crystal, symmetry, theory, estimated energy band gap [eV]
orthorhombic RaLaFe2O5, Pmm2, ML-HSE06 hybrid DFT, 1.64